Machine-learning estimates, not calculations

estimated r2SCAN predicts that Te substituting Si and migrating via a Si vacancy in NiSi2 (fluorite-type) has a diffusion barrier of 1.81 eV.
ML-HSE06 gives the 1NN complex of a single Mn atom replacing Hf with one Si atom in place of a host Hf atom in Hf0.5Zr0.5O2 in hafnia's polar orthorhombic form, with Hf and Zr in alternate (001) planes a pair binding energy (Mn_Hf(+1) + Si_Hf(+1) → Mn_Hf–Si_Hf(+2)) of 0.31 eV.
surrogate HSE06 predicts that N on S's site next to interstitial Fe in bulk 2H-MoS2 (remark: shallow levels aren't counted) has a thermodynamic +1/0 level above the valence band of 1.03 eV.
ML-estimated HSE06 gives substitutional phosphorus on the oxygen sublattice beside magnesium substituting for gallium in β-Ga2O3 (remark: shallow levels aren't counted) a (+5/+4) level measured from the valence band maximum of 0.82 eV.
surrogate HSE06 predicts that the As_In-Mn_In pair in bixbyite In2O3 (remark: shallow levels aren't counted) has an energy of the +3/+2 transition above the valence band top of 0.86 eV.
estimated HSE06 predicts that the nearest-neighbour pair of the Ta-on-W substitution and the Al-on-W substitution in bulk 2H-WSe2 (remark: shallow levels aren't counted) has a location of ε(0/-1) above the valence band edge of 0.19 eV.
ML-HSE06 predicts that N substituting for O adjacent to one Nb atom in place of a host In atom in InGaZnO4 in P2/m (an ordered alloy) has a neutral binding energy of 2.04 eV.
ML-HSE06 gives the +4 state of diffusing Nb interstitials in SiC in F-43m (3C) a long-range migration barrier of 2.74 eV.
ML-r2SCAN gives B on interstitial sites with charge -1 in InGaAs2 in P-4m2 (ordered zinc-blende) a long-range migration barrier of 1.01 eV.
ML-r2SCAN predicts that the interstitial Pt atom in the +1 charge state in GaP in F-43m (zinc-blende) has a migration barrier of 0.62 eV.
ML-HSE06 predicts that Sn on W's site next to interstitial Be in 2H-WS2 in P63/mmc has a binding energy associated with Sn_W(-2) + Be_i(+2) → Sn_W–Be_i(0) of 2.26 eV.
surrogate HSE06 predicts that W_Ga + V_Ga complex in the 0 charge state in GaN in P63mc (wurtzite) has an energy barrier for diffusion (excluding formation) of 3 eV.
estimated HSE06 predicts that a complex of magnesium in place of one zirconium atom and interstitial carbon in m-ZrO2 has a binding energy (positive if they attract) (Mg_Zr(-2) + C_i(+1) → Mg_Zr–C_i(-1)) of 1.34 eV.
estimated r2SCAN predicts that interstitial Bi, q = +5 in Y2O3 (bixbyite) has an activation energy for migration of 2.1 eV.
ML-predicted HSE gives a pair made of vanadium at an interstitial site and Ni at an interstitial site in ceria (cerium dioxide) in Fm3̄m, #225 a binding energy (positive if they attract) (between neutral defects) of 0.66 eV.
ML-estimated HSE06 gives Te hopping via vacancies in Ge in Fd-3m (diamond-cubic, on Ge's site, paired with a vacancy of Ge, charge +1) a diffusion barrier of 1.27 eV.